Machine-learning estimates, not calculations

| Compound | Functional | Remark | Result |
|---|---|---|---|
| CdZnTe₂(100) [zincblende (110)] deposited on CaPtO₃(110) | surrogate r2SCAN+rVV10 | - | ideal work of separation (W_sep) 1.2 J/m2 |
| Y₂C₃(100) deposited on cubic GeTe(100) | surrogate r2SCAN+rVV10 | this method failed a lab check: work of separation | ideal work of separation (W_sep) 1.6 J/m2 |
| As(0001) deposited on Tb₂O₂Te(101) | surrogate r2SCAN+rVV10 | this method failed a lab check: work of separation | ideal work of separation (W_sep) 0.5 J/m2 |
| Mg(101̄0) deposited on AgGaS₂(101) | surrogate r2SCAN+rVV10 | this method failed a lab check: work of separation | ideal work of separation (W_sep) 1.4 J/m2 |
| NiB(010) deposited on TaTe₄(100) | surrogate r2SCAN+rVV10 | - | ideal work of separation (W_sep) 1 J/m2 |
| P-4m2 Si3Ge(110) [diamond structure (100)] on I41/a SrZnF4(001) | surrogate r2SCAN+rVV10 | - | ideal work of separation (W_sep) 0.8 J/m2 |
| Bi₂O₂Se(101) deposited on PbS(111) | surrogate r2SCAN+rVV10 | - | ideal work of separation (W_sep) 0.3 J/m2 |
| Ba₂In₂O₅(100) deposited on ZnTe(100) | surrogate r2SCAN+rVV10 | - | ideal work of separation (W_sep) 2.4 J/m2 |
| PdSe₂(001) deposited on ZnIn₂Se₄(001) | surrogate r2SCAN+rVV10 | - | ideal work of separation (W_sep) 0.5 J/m2 |
| Pr(0001) deposited on CaO₂H₂(0001) | surrogate r2SCAN+rVV10 | this method failed a lab check: work of separation | ideal work of separation (W_sep) 0.8 J/m2 |
| ilmenite-type CaSnO₃(101̄4) deposited on Bi₂Al₄O₉(100) | surrogate r2SCAN+rVV10 | - | ideal work of separation (W_sep) 0.5 J/m2 |
| Cu₂SnTe₃(121) deposited on Ta₅Si₃(101) | surrogate r2SCAN+rVV10 | - | ideal work of separation (W_sep) 2.8 J/m2 |
| I4/mmm In(110) on P4/nmm LaOF(001) | surrogate r2SCAN+rVV10 | this method failed a lab check: work of separation | ideal work of separation (W_sep) 0.5 J/m2 |
| CuBSe₂(101) deposited on BaSiF₆(112̄0) | surrogate r2SCAN+rVV10 | - | ideal work of separation (W_sep) 0.3 J/m2 |
| bcc W(110) deposited on Ba₃W₂O₉(011̄2) | surrogate r2SCAN+rVV10 | this method failed a lab check: work of separation | ideal work of separation (W_sep) 0.9 J/m2 |
| W₂C(111) deposited on NdPdBi(110) | surrogate r2SCAN+rVV10 | this method failed a lab check: work of separation | ideal work of separation (W_sep) 2.7 J/m2 |
| Os(0001)/Si-terminated La₂SiO₅(010) (X1 oxyorthosilicate structure) interface | surrogate r2SCAN+rVV10 | this method failed a lab check: a work of adhesion's change between two substrates | separation work 1.1 J/m2 |
| RuAl(100) deposited on ScGe(001) | surrogate r2SCAN+rVV10 | - | ideal work of separation (W_sep) 4.7 J/m2 |
| K₂PdCl₄(001) deposited on K₂PdCl₆(100) | surrogate r2SCAN+rVV10 | - | ideal work of separation (W_sep) 0.6 J/m2 |
| Fd-3m TiW(111) [bcc (111)] on Pm-3m LuMg(111) | surrogate r2SCAN+rVV10 | - | ideal work of separation (W_sep) 3.5 J/m2 |
| Im-3m Ra(110) on R-3c LaAlO3(10-14) | surrogate r2SCAN+rVV10 | this method failed a lab check: work of separation | ideal work of separation (W_sep) 0.9 J/m2 |
| Ni(001)/YOF(0001) (rhombohedral oxyfluoride structure) interface | surrogate r2SCAN+rVV10 | this method failed a lab check: a work of adhesion's change between two substrates | separation work 0.7 J/m2 |
| Li(100) deposited on SrMg(110) | surrogate r2SCAN+rVV10 | - | ideal work of separation (W_sep) 0.9 J/m2 |
| I4/mmm TiAl3(001) on P-3m1 Sm2O2S(01-11) | surrogate r2SCAN+rVV10 | this method failed a lab check: work of separation | ideal work of separation (W_sep) 1.6 J/m2 |